ML estimates for possibly hypothetical materials (not simulated directly)

According to ML-HSE06+SOC, the In<sub>0.3125</sub>Al<sub>0.0625</sub>Ga<sub>0.625</sub>As–Al<sub>x</sub>Ga<sub>1−x</sub>As (x = 0.6875) heterointerface on a (001) GaAs substrate (remark: this method failed a lab check) has a barrier height for electrons going from the first layer to the second layer of 0.49 eV.
At the ML-r²SCAN+rVV10 with HSE06 band edges level, the monoclinic ScNbO<sub>4</sub>(010)/tetragonal BaZrN<sub>2</sub>(001) interface shows a barrier height for holes going from the film to the substrate of -3.32 eV.
According to ML-PBEsol+SOC, the Ca-Ir-Ni compound CaIrNi<sub>3</sub> (I4mm, #107) has a ρ(300 K) of 28.8 uOhm cm.
At the ML-r2SCAN level, amorphous SiO<sub>2</sub>/HfO<sub>2</sub> with a mixed-oxide dipole layer (75% Rb, 25% Ce) (remark: a learned potential made the glass; this method failed a lab check; the HfO2 is largely crystalline) shows a threshold voltage shift of -1.559 V.